| Crystal | Symmetry | Functional | Elastic constant (C13) [GPa] |
|---|---|---|---|
| BiFeTe2 | R-3m | ML-r2SCAN+rVV10 | 28 |
| Zr3Pd2In3 | P-62m, hexagonal | ML-DFT-r2SCAN | 95 |
| CsCuNpS3 | Cmcm, orthorhombic | ML-DFT-r2SCAN | 17 |
| MoAsN | C2/m | ML-DFT-r2SCAN | 94 |
| Sr3InFeO6 | R-3c | ML-DFT-r2SCAN | 63 |
| SrZnGe2O6 | Cc | ML-DFT-r2SCAN | 55 |
| Si12H10Na2O6As2 | P-1, triclinic | ML-r2SCAN+rVV10 | 12 |
| KPrGeS4 | P21, monoclinic | ML-r2SCAN+rVV10 | 14 |
| Mg2PtPd | P4/mmm, tetragonal | ML-DFT-r2SCAN | 104 |
| Ba3ZnCo2S3O3 | Pnma, orthorhombic | ML-DFT-r2SCAN | 46 |
| ScZnGaSn | Pmmm, orthorhombic | ML-DFT-r2SCAN | 53 |
| ZrNb3Al2N2 | P3m1, trigonal | ML-DFT-r2SCAN | 133 |
| Ba5Sb2OSe | P4/mmm, tetragonal | ML-r2SCAN+rVV10 | 20 |
| SrMgV | Cmce, orthorhombic | ML-DFT-r2SCAN | 18 |
| Sr3LiZn2CdAu2 | P4mm, tetragonal | ML-DFT-r2SCAN | 29 |
| Sr3Co8S | R-3m, rhombohedral | ML-DFT-r2SCAN | 41 |
| NbMoGa6 | P4/mmm, tetragonal | ML-DFT-r2SCAN | 76 |
| TlCuNpS3 | Cmcm, orthorhombic | ML-DFT-r2SCAN | 20 |
| Fe2SnTe | I-42d, tetragonal | ML-r2SCAN+rVV10 | 48 |
| ScTiNi2Cu2Ga2 | P2, monoclinic | ML-DFT-r2SCAN | 118 |
| Zr6RuPt | I4/mmm, tetragonal | ML-DFT-r2SCAN | 97 |
| FeP2 | P4/mmm, tetragonal | ML-DFT-r2SCAN | 82 |
| Hf2Ni3PdCu2 | P3m1, trigonal | ML-DFT-r2SCAN | 122 |
| Rb3Ba2Se11S4 | Pmmm, orthorhombic | ML-r2SCAN+rVV10 | 13 |
| Ca2Ag3F2 | C2/m, monoclinic | ML-DFT-r2SCAN | 45 |
| Sc5CoGePb2S8 | C2/m, monoclinic | ML-DFT-r2SCAN | 43 |
| Rh3Al2Si | Cmmm, orthorhombic | ML-DFT-r2SCAN | 185 |
| GaHf2P3 | P-3m1, trigonal | ML-DFT-r2SCAN | 60 |
| Sc2TaVSi4S16 | P-1 | ML-DFT-r2SCAN | 15 |
| Ta4AlC2Te | P-6m2, hexagonal | ML-DFT-r2SCAN | 133 |
| Mg3Al5Ge2Pd5Rh5 | Cmce, orthorhombic | ML-DFT-r2SCAN | 121 |
| Sr3InLuO6 | R-3c | ML-DFT-r2SCAN | 56 |